ML-r²SCAN + SOC predicts that AgCsS (Cmcm) has a r²SCAN bandgap including SOC of 2.34 eV. ML-r²SCAN + SOC gives SnBaP2 (I-42d) a r²SCAN bandgap including SOC of 1.18 eV. ML-r²SCAN + SOC predicts that C5H6PbClN4O6 (P-1) has a r²SCAN bandgap including SOC of 3.10 eV. ML-r²SCAN + SOC gives Ti3YBaO9 (Cc) a r²SCAN bandgap including SOC of 0.59 eV.